Estimated by a model fitted to DFT

formula  functional  remark  ideal work of separation (W_sep) [J/m²]
hexagonal Ti2GaC(10-10)/cubic GaN(110) stack  ML-r²SCAN+rVV10  this method failed a lab check: work of separation  2.56